ML estimates for possibly hypothetical materials (not simulated directly).

At the ML-r2SCAN+rVV10 level, C<sub>6</sub>H<sub>12</sub>F<sub>2</sub>N<sub>4</sub>NiO<sub>2</sub> in P2<sub>1</sub>/c shows an energy separation to the next valence band of the same spin of 0.005 eV.

At the ML-r2SCAN+rVV10 shifted to the HSE06 gap level, Cs<sub>2</sub>NaGaP<sub>2</sub> in Ibam shows an ideal solar cell efficiency for a 0.5 μm thick absorber with direct absorption only of 13.2 %.

At the ML-r2SCAN meta-GGA level, Mg<sub>2</sub>ZnMoN<sub>4</sub> in I-42m (300 K) shows a κ<sub>L</sub> of 31.9 W/mK.

At the ML-r2SCAN with spin–orbit coupling level, MgY<sub>4</sub>S<sub>7</sub> in P-3m1 shows a valence-band spin splitting Δ<sub>v</sub> of 0.00 meV.